Approximate values from a learned model for real and hypothetical materials (not calculations):

* NaFePbBr8 (P63/mmc, no. 194): ML-r2SCAN+U+rVV10 formation energy -0.75 eV/atom
* MgZnTeSe (R3m, no. 160), As_Se defect, at the chemical potential limit most favorable to the defect: ML-r2SCAN+rVV10 with HSE06 band edges (remark: further charges may be stable) formation energy for EF in the middle of the band gap 0.12 eV
* Sr6Cr9V2S22 (P222, no. 16), 300 K: ML-DFT-r2SCAN lattice thermal conductivity κ_pure of isotopically pure material 1.59 W/(m K)
* a-Ge0.7Hf0.3O2/ML WS2 heterojunction: ML-r2SCAN with hybrid band edges (remark: a learned potential made the glass; this method failed a lab check) conduction band offset (insulator relative to the semiconductor) 0.70 eV
* NaPa(AsO4)2 (I-4m2, no. 119): ML-DFT-r2SCAN hole effective mass 3.18 mₑ
* Ga3AlN4 (Cm, no. 8), Si_Al defect: ML-DD-RSH-CAM (remark: further charges may be stable) (−/0) thermodynamic transition level above the valence band edge 4.68 eV
* BaLi12Ca2Se9 (P-1, no. 2): ML-r2SCAN+rVV10 orientation-averaged linear expansion coefficient α(300 K) 20.8 ppm/°C
* Zn9Cd3Te4Se8 (C2/m): ML-r2SCAN+rVV10 estimated E_gap 1.33 eV
* Sr3N (P6322, no. 182), nitrogen interstitial migration, path: the easiest: ML-r2SCAN on a learned potential's paths diffusion barrier 0.76 eV
* ThTi6N2 (I4/mmm): ML-DFT-r2SCAN B0 143 GPa
* BaBeHF3 (Pnma, no. 62): ML-DFT-r2SCAN static relative permittivity 8.4
* Ba2PuO5 (C2/c, no. 15): ML-r2SCAN+U formation energy -3.06 eV/atom
* amorphous In16Bi8Te59Se17: ML-r2SCAN with HSE06's shift (remark: a learned potential made the glass; this method failed a lab check) estimated Tauc gap energy ET 0.77 eV
* amorphous W82Mo18: ML-DFT-r2SCAN (remark: a learned potential made the glass) formation energy per atom 0.41 eV/atom
* NiIn2SnO6 (R3, no. 146), migration of the oxygen vacancy, ion charge: -2, path: the easiest: ML-HSE06 on a learned potential's paths diffusion barrier 1.15 eV
* ZnPtTeO6 (P-31c): ML-DFT-r2SCAN high-frequency dielectric constant ε∞ (r2SCAN) 5.20